Neural-network predictions for possibly hypothetical materials (not first-principles results)

Cr (Im-3m), dilute Sr solute | ML-r²SCAN | solution energy referenced to the solute's elemental chemical potential: 5.48 eV
Hf6BS13Cl (R3) | ML-HSE06+D3 | formation energy from the elements: -1.54 eV per atom
non-crystalline WCoAlB (atomic ratio W:Co:Al:B = 33:19:11:37) | ML-r²SCAN (remark: a learned potential made the glass) | formation energy relative to the pure elements: -0.03 eV per atom
Mg2Ga4Sn6Pd7Au (#156) | ML-r²SCAN | ωp: 5.56 eV